Surrogate-model predictions

surrogate r2SCAN+rVV10 predicts that an Al(100) (Fm-3m)/Ca3Ti2O7(100) (Cmc21) stack (remark: this method failed a lab check: work of separation) has an ideal work of separation of 1.42 J m⁻².
surrogate r2SCAN+rVV10 gives scheelite-structured PbWO4(101) covered by Re(0001) (remark: this method failed a lab check: a work of adhesion's change between two substrates) an ideal work of separation of 0.81 J m⁻².
surrogate r2SCAN+rVV10 predicts that a LaPt2(111) (Fd-3m)/Zn(0001) (P63/mmc) stack has an ideal work of separation of 2.24 J m⁻².
surrogate r2SCAN+rVV10 gives Pm-3m NdZn(111) on R-3c Ni3C(01-12) an ideal work of separation of 3.66 J m⁻².
surrogate r2SCAN+rVV10 predicts that R-3m Pt3Te4(0001) on P-3m1 Ba5Nb4O15(0001) (remark: this method failed a lab check: work of separation) has an ideal work of separation of 0.36 J m⁻².
surrogate r2SCAN+rVV10 gives a Co(110) (Fm-3m)/ZrO2(100) (Pca21) stack (remark: this method failed a lab check: work of separation) an ideal work of separation of 1.59 J m⁻².
surrogate r2SCAN+rVV10 predicts that R-3m RbLaS2(10-14) on Pnma MgB4(101) has an ideal work of separation of 1.34 J m⁻².
surrogate r2SCAN+rVV10 gives Fd-3m YIr2(111) on Pnma Ca2Ge(001) (remark: this method failed a lab check: work of separation) an ideal work of separation of 2.29 J m⁻².
surrogate r2SCAN+rVV10 predicts that a TmIn3(111) (Pm-3m)/Hf(10-11) (P63/mmc) stack has an ideal work of separation of 2.84 J m⁻².
surrogate r2SCAN+rVV10 gives a V2GaC(0001) (P63/mmc)/Ni2In3(10-10) (P-3m1) stack an ideal work of separation of 3.85 J m⁻².
surrogate r2SCAN+rVV10 gives a Pt2B(0001) (P63/mmc)/Ba3P2O8(0001) (R-3m) stack (remark: this method failed a lab check: work of separation) an ideal work of separation of 0.56 J m⁻².
surrogate r2SCAN+rVV10 predicts that a CuSe2(101) (Pnnm)/GeS(100) (Pnma) stack (remark: this method failed a lab check: work of separation) has an ideal work of separation of 0.34 J m⁻².